Predictions of a model fitted to DFT for real and hypothetical materials (not calculations).

ML-r²SCAN run on CdMg2ZrAg2Au2 (P-4m2) finished: interband imaginary permittivity ε″ at 0.75 eV = 50.0
ML-r²SCAN run on MgPt12Si3 (P4/mmm) finished: interband imaginary permittivity ε″ at 0.75 eV = 25.5
ML-r²SCAN run on SnRh3Mg2 (P-3m1) finished: interband imaginary permittivity ε″ at 0.75 eV = 24.9
ML-r2SCAN+rVV10 run on ZnNi2As2 (P-1) finished: interband imaginary permittivity ε″ at 0.75 eV = 44.8
ML-r²SCAN run on Ni2CaLiGe2 (Pmn21) finished: interband imaginary permittivity ε″ at 0.75 eV = 35.8
ML-r²SCAN run on La3Sc3Si22 (P4/ncc) finished: interband imaginary permittivity ε″ at 0.75 eV = 57
ML-r²SCAN run on AuAg4MnCa3 (P-62m) finished: interband imaginary permittivity ε″ at 0.75 eV = 52
ML-r²SCAN run on Au2Ba8S (Ia-3d) finished: interband imaginary permittivity ε″ at 0.75 eV = 30.9
ML-r²SCAN run on Hf4Nb3Sn (P4/mmm) finished: interband imaginary permittivity ε″ at 0.75 eV = 62
ML-r²SCAN run on NiP3 (Pmmn) finished: interband imaginary permittivity ε″ at 0.75 eV = 28.3
ML-r2SCAN+rVV10 run on FeCaC (P4/nmm) finished: interband imaginary permittivity ε″ at 0.75 eV = 33.8
ML-r²SCAN run on Sn2Al2Ca (P63/mmc) finished: interband imaginary permittivity ε″ at 0.75 eV = 1.66
ML-r²SCAN run on La4TaBe2Si4W (P3m1) finished: interband imaginary permittivity ε″ at 0.75 eV = 27.2
ML-r²SCAN run on Ag2MgSc2 (P4/mbm) finished: interband imaginary permittivity ε″ at 0.75 eV = 43.0
ML-r²SCAN run on AlAuCu14 (Amm2) finished: interband imaginary permittivity ε″ at 0.75 eV = 44.9
ML-r²SCAN run on Ca2Pt5Ga4 (Fmmm) finished: interband imaginary permittivity ε″ at 0.75 eV = 57
ML-r²SCAN run on Ba3SrPd8 (R3m) finished: interband imaginary permittivity ε″ at 0.75 eV = 15.6
ML-r²SCAN run on AlMgCa2N (P4/mmm) finished: interband imaginary permittivity ε″ at 0.75 eV = 16.3
ML-r²SCAN run on Cu3TeS3 (P21/m) finished: interband imaginary permittivity ε″ at 0.75 eV = 18.1
ML-r2SCAN+rVV10 run on Mg2In6Sb2PtAu (Amm2) finished: interband imaginary permittivity ε″ at 0.75 eV = 43.0
ML-r²SCAN run on In8AuZn2 (Immm) finished: interband imaginary permittivity ε″ at 0.75 eV = 114
ML-r²SCAN run on Cu6AlMgY3Sr2 (P4/mmm) finished: interband imaginary permittivity ε″ at 0.75 eV = 47.2
ML-r2SCAN+rVV10 run on CuBaPSb (P4/nmm) finished: interband imaginary permittivity ε″ at 0.75 eV = 12.7
ML-r²SCAN run on TaRhMg (P63/mmc) finished: interband imaginary permittivity ε″ at 0.75 eV = 38.8
ML-r²SCAN run on ZnGa2V (Fm-3m) finished: interband imaginary permittivity ε″ at 0.75 eV = 22.8
ML-r²SCAN run on Ca3Pd2Sb4 (C2/m) finished: interband imaginary permittivity ε″ at 0.75 eV = 21.2
ML-r²SCAN run on As2IrPt (Fm-3m) finished: interband imaginary permittivity ε″ at 0.75 eV = 37.2
ML-r²SCAN run on ZrIn3 (Pm-3m) finished: interband imaginary permittivity ε″ at 0.75 eV = 36.3
ML-r²SCAN run on Bi2Ni7LiSrP2 (P4mm) finished: interband imaginary permittivity ε″ at 0.75 eV = 39.2
ML-r²SCAN run on LaPr7In4Bi10 (P2/m) finished: interband imaginary permittivity ε″ at 0.75 eV = 22.4
ML-r²SCAN run on RuIr2Zn9 (I4/mmm) finished: interband imaginary permittivity ε″ at 0.75 eV = 40.3
ML-r²SCAN run on Au4RhY5 (P4/mmm) finished: interband imaginary permittivity ε″ at 0.75 eV = 38.8